Surrogate-model predictions

Calculations on R-3m RbTmO2(10-14) on Pnma GeSe(100) with surrogate r²SCAN+rVV10 yield a work per unit area to separate the interface into two free surfaces of 0.63 J m⁻².

With surrogate r²SCAN+rVV10, we obtain for hexagonal aluminum diboride (0001) deposited on orthorhombic barium iodide (100) (remark: this method failed a lab check: work of separation) a work per unit area to separate the interface into two free surfaces of 0.32 J m⁻².

Calculations on P6/mmm ScB2(10-11) on Fm-3m TiN(100) with surrogate r²SCAN+rVV10 yield a work per unit area to separate the interface into two free surfaces of 1.75 J m⁻².

Calculations on face-centered cubic rhodium(111) deposited on rhombohedral sodium yttrium sulfide (0001) with surrogate r²SCAN+rVV10 (remark: this method failed a lab check: work of separation) yield a work per unit area to separate the interface into two free surfaces of 0.49 J m⁻².

Calculations on tetragonal thulium oxyiodide (001) deposited on cubic lead sulfide (100) with surrogate r²SCAN+rVV10 yield a work per unit area to separate the interface into two free surfaces of 0.3 J m⁻².

Calculations on P-421c Pd4Se(001) on Pnma Co2Si(001) with surrogate r²SCAN+rVV10 yield a work per unit area to separate the interface into two free surfaces of 4.04 J m⁻².

Calculations on orthorhombic Ru5Si3(110) deposited on hexagonal Ti2AlC(0001) with surrogate r²SCAN+rVV10 yield a work per unit area to separate the interface into two free surfaces of 5.12 J m⁻².

With surrogate r²SCAN+rVV10, we obtain for face-centered cubic rhodium(110) deposited on body-centered cubic molybdenum(100) a work per unit area to separate the interface into two free surfaces of 5.37 J m⁻².

Calculations on monoclinic Pd7Se2(001) deposited on cubic perovskite potassium magnesium hydride (100) with surrogate r²SCAN+rVV10 (remark: this method failed a lab check: work of separation) yield a work per unit area to separate the interface into two free surfaces of 1.37 J m⁻².

With surrogate r²SCAN+rVV10, we obtain for orthorhombic scandium digermanide (010) deposited on orthorhombic ruthenium diboride (100) a work per unit area to separate the interface into two free surfaces of 2.77 J m⁻².

Calculations on orthorhombic calcium zirconate (100) deposited on cubic gallium phosphide (110) with surrogate r²SCAN+rVV10 yield a work per unit area to separate the interface into two free surfaces of 1.33 J m⁻².

Calculations on cerium(111) on top of Ti-terminated Ti2SC(0001) with surrogate r²SCAN+rVV10 (remark: this method has passed no lab check, and failed one on pairs that react) yield a reversible work per unit area to separate the interface into two free surfaces of 2.9 J m⁻².

With surrogate r²SCAN+rVV10, we obtain for orthorhombic chrome carbide (001) deposited on orthorhombic yttrium monosilicide (111) a work per unit area to separate the interface into two free surfaces of 3.35 J m⁻².

With surrogate r²SCAN+rVV10, we obtain for Pnma PdSi(111) on Pnma Pt2Ge3(100) a work per unit area to separate the interface into two free surfaces of 2.84 J m⁻².

Calculations on molybdenum(110) on top of lanthanum gallate (100) with surrogate r²SCAN+rVV10 (remark: this method failed a lab check: a work of adhesion's change between two substrates) yield a reversible work per unit area to separate the interface into two free surfaces of 2.49 J m⁻².

With surrogate r²SCAN+rVV10, we obtain for rhombohedral aluminum fluoride (10-14) deposited on silica(100) (P41212) a work per unit area to separate the interface into two free surfaces of 2.48 J m⁻².